Estimates, from a fitted model

For each compound: ML-estimated lattice constant a [Å]; ML-estimated melting point [K]; ML-estimated hardness [GPa]; ML-estimated average atomic volume [Å³]
Mo<sub>25</sub>Ta<sub>21</sub> (R-3c) = 3.789 2810 5.0 16.6
BVO4 (P3121) = 5.322 963 7.6 11.6
TlSb2Pt (P63/mmc) = 5.420 917 2.62 25
CaFeIO<sub>2</sub> (P6<sub>3</sub>/mmc) = 4.416 1487 3.09 19.0
GaCoNiO4 (Fd-3m) = 8.33 1873 11.2 9.9
N<sub>2</sub>OTa (R-3m) = 4.355 1808 13.7 11.6
RbZn2BI2O3 (R32) = 5.229 1056 2.61 25
BaGaLa<sub>3</sub>Te<sub>7</sub> (P6<sub>3</sub>) = 11.70 1450 2.63 34
ILa<sub>2</sub>LuO<sub>4</sub> (P4/mmm) = 4.021 2151 4.30 19.0
tetragonal SmBi2Pd (No. 129) = 4.496 1346 2.05 25
LaCrO4 (I41/amd) = 7.44 1804 6.8 14.6
tetragonal CeCu2Si0.72Ge1.28 (No. 139) = 4.139 1571 4.91 17.2
ErO2Tl (R-3m) = 3.526 1709 3.80 16.6
BaP<sub>0.98</sub>B<sub>0.02</sub> (P-62m) = 9.71 1476 2.75 33
Ti<sub>5</sub>Y (P6/mmm) = 5.313 1722 2.39 19.5
OSbVY (P4/nmm) = 3.954 1917 5.2 17.8